# Output of a DFT surrogate for materials that may not exist

Task: estimate the ML-DFT (r2SCAN) result for melt-quenched amorphous Ca0.48Ti0.43Bi0.09O1.48 (remark: a learned potential made the glass).
Answer: εs 18.9

Q: What does ML-r2SCAN+rVV10 with HSE06 band edges give for Y(0001) on CdF2(111) (fluorite structure)?
A: The Schottky barrier to the conduction band is 0.11 eV.

Task: estimate the ML-r2SCAN+rVV10 result for Tm(10-11) (P6_3/mmc) on SrV2O6(100) (Pnma) (remark: this method failed a lab check).
Answer: work of separation W_sep 4.25 J/m2

Q: What does ML-DFT (r2SCAN) give for a Hf3Sc gate electrode on a-Al2O3 (remark: a learned potential made the glass)?
A: The work of adhesion Wad for rigid separation is 4.06 J/m2.

Task: estimate the ML-r2SCAN+rVV10 result for Tl4Tc2OBr10 in I4/mmm.
Answer: conduction-band effective mass 4.6 m0

Task: estimate the ML-r2SCAN+rVV10 result for Mn2CrSe6 in C2/m.
Answer: estimated bandgap energy 0.00 eV

Task: estimate the ML-r2SCAN+rVV10 result for Ac2Mg2SiSnAs6 in P2_1 (temperature: 300).
Answer: direction-averaged phonon thermal conductivity of the isotopically pure crystal at 300 K from the Boltzmann transport equation with r2SCAN 1.92 W/(m K)

Task: estimate the ML model of the study of adsorption in HSE06 (starting from r2SCAN's structures) result for Mg4GaCu10Sb4(110) in P-43m.
Answer: H adsorption energy (HSE06) -0.40 eV

Task: estimate the ML-r2SCAN with HSE06 band edges result for the interface between YNi3 and GaAs(110) (remark: this method failed a lab check).
Answer: Schottky barrier to the conduction band 0.47 eV

Task: estimate the ML-r2SCAN+U+rVV10 result for FeWO4I in P4/nmm.
Answer: E_form -1.62 eV per atom

Q: What does ML-DFT (r2SCAN) give for the (010) surface of K2Cr2O7 in Cm?
A: The surface energy σ is 0.19 J/m2.

Task: estimate the ML-DFT (r2SCAN) result for Sc3NiRh in P-4m2.
Answer: compression modulus 100 GPa

Task: estimate the ML-DFT (r2SCAN) result for ScIn(10-11) in P6_3/mmc.
Answer: work function φ 3.69 eV

Q: What does an ML model of the study of adsorption in HSE06 (starting from r2SCAN's structures) give for ScBe7(110) in F-43m?
A: The F adsorption energy (HSE06) is -2.55 eV.

Q: What does ML-hybrid DFT (HSE06) give for La3Ta2N5O2 in I4/mmm?
A: The optical dielectric constant is 7.86.

Task: estimate the ML-r2SCAN+rVV10 with HSE06 band edges result for Ba3In2O6(001) (I4/mmm) deposited on InSe(0001) (P6_3/mmc).
Answer: valence band lineup (Ba3In2O6 measured from InSe) 0.29 eV